# Predictions of a model fitted to DFT for real and hypothetical materials (not simulated directly)

[ML-r2SCAN+rVV10 and PBEsol+U] monoclinic ZnB₂Se₄ in Pc, No. 7: ε∞ = 7.57
[ML-HSE06 + SOC] junction between Si₀.₃₁₂₅Ge₀.₆₅₆₂₅Sn₀.₀₃₁₂₅ and AlP grown on Si(001) (remark: this method failed a lab check): ΔEv (Si₀.₃₁₂₅Ge₀.₆₅₆₂₅Sn₀.₀₃₁₂₅ relative to AlP) = 1.59 eV
[ML-r2SCAN+rVV10 with HSE06 band edges] Fe(110)/HfO₂(100) (polar orthorhombic hafnia type) interface: n-type Schottky barrier height = 1.93 eV
[ML-r2SCAN meta-GGA] monoclinic rubidium yttrium niobium oxide RbY₂NbO₆ in P2₁/c, No. 14: r2SCAN-BTE orientationally averaged lattice thermal conductivity at 300 K in the isotopically pure limit = 2.54 W/(m K)